compound	symmetry	case	functional	formation enthalpy [eV]
monoclinic Fe$_3$Co$_2$	Cm	neutral vacancy on the Co sublattice, Co-rich	ML-r²SCAN	1.93
tetragonal YCuHf	I4/mmm	neutral vacancy on the Y sublattice, Y-rich	ML-r²SCAN	2.49
tetragonal Ti$_4$ZrHf$_3$Sr$_8$O$_{24}$	P4$_3$2$_1$2	neutral vacancy on the Sr sublattice, Sr-rich	ML-r²SCAN	9.25
Ti6CSb	R-3	neutral Ti vacancy, Ti-rich	ML-r²SCAN	2.25
SrTi8S16	P-3m1	neutral S vacancy, S-rich	ML-r2SCAN+rVV10	2.48
tetragonal AgCu$_2$Ga$_3$Ti$_3$Te$_4$Se$_8$	I$\bar{4}$	neutral vacancy on the Se sublattice, Se-rich	ML-r2SCAN+rVV10	2.83
tetragonal Th$_2$FeLaN$_5$	I4/mcm	neutral vacancy on the N sublattice, N-rich	ML-r²SCAN	0.33
CdGaAsS	R3m	neutral As vacancy, As-rich	ML-r2SCAN+rVV10	3.39
tetragonal Ir$_3$Mo$_2$Mg	P4/mmm	neutral vacancy on the Mo sublattice, Mo-rich	ML-r²SCAN	2.56
CaMgAl4	Cmmm	neutral Ca vacancy, Ca-rich	ML-r²SCAN	2.17
TlAg2GaS4	I-4	neutral Ga vacancy, Ga-rich	ML-r²SCAN	4.16
cubic Pb$_3$Ir$_4$Co$_2$Fe$_3$	Fm$\bar{3}$m	neutral vacancy on the Co sublattice, Co-rich	ML-r²SCAN	0.02
orthorhombic Pd$_{17}$Zr$_2$Ca$_5$	Cmm2	neutral vacancy on the Pd sublattice, Pd-rich	ML-r²SCAN	0.75
triclinic KTiCd₅	No. 2	Va_{Cd}⁰ center, Cd-rich	ML-r²SCAN	0.74
TaSi2	P6222	neutral Si vacancy, Si-rich	ML-r²SCAN	2.03
cubic Al$_6$TiLi	Fm$\bar{3}$m	neutral vacancy on the Al sublattice, Al-rich	ML-r²SCAN	1.01